TiAsSn (Immm), paired As-on-Sn and Sn-on-As antisites, charge: 0 by ML-r2SCAN meta-GGA -> antisite pair formation energy (nearby sites) 0.63 eV
Ca3NbN3 (Cmcm), La on Nb's site by ML-HSE06 hybrid DFT (remark: further charges may be stable) -> E(+/0) - E_VBM 0.26 eV
Zn3HgSe4 (P-43m), Zn_i center, in the growth that favours it most by ML-r2SCAN with HSE06 band edges (remark: further charges may be stable) -> formation energy (E_F = E_g/2) 1.57 eV
zinc aluminum selenide (P-42m), neutral V_Se center, Se-rich by ML-r2SCAN meta-GGA -> formation energy 3.41 eV
Ba2UZnNiO7 (P63/mmc), at 300 K by ML-r2SCAN meta-GGA -> isotopically pure κ_ph 2.21 W/(m K)
Ag10Si4O13 (P-1), Ni on Ag's site by ML-r2SCAN with HSE06 band edges (remark: further charges may be stable) -> E(+/0) - E_VBM 1.31 eV
HfIr3 on Si(110) by ML-r2SCAN with HSE06 band edges (remark: this method failed a lab check) -> n-type SBH 0.55 eV
TaCr2Co2 (R-3m) by ML-r2SCAN meta-GGA -> G 87 GPa
(111)-oriented Pt3Tl surface (Pm-3m) by an ML model of the study of adsorption in HSE06 (starting from r2SCAN's structures) -> hydrogen adsorption energy calculated with the HSE06 hybrid functional -0.80 eV
Al10CuTe16Au (Cm) by ML-HSE06 hybrid DFT -> ΔE_f -0.51 eV atom⁻¹
a-As40Se60 (at.%) by ML-r2SCAN+D3 (remark: a learned potential made the glass) -> predicted E_g excluding tail states 1.69 eV
a-Ge9Sb48Se27S16 by ML-r2SCAN+D3 (remark: a learned potential made the glass) -> formation energy E_f -0.10 eV atom⁻¹